{"compound": "monoclinic K3GdSc2O6", "space_group": "C2/m, No. 12", "method": "ML-r²SCAN", "total (electronic + ionic) dielectric constant": 16.4}
{"compound": "orthorhombic BaHo2PdO5", "space_group": "P222, No. 16", "method": "ML-r2SCAN, with HSE06's ε∞", "total (electronic + ionic) dielectric constant": 20.5}
{"compound": "TaNb3Bi4O16", "space_group": "P63mc", "method": "ML-r²SCAN", "total (electronic + ionic) dielectric constant": 67}
{"compound": "orthorhombic BeZn2S3", "space_group": "Cmc2_1, No. 36", "method": "ML-B3LYP", "total (electronic + ionic) dielectric constant": 8.1}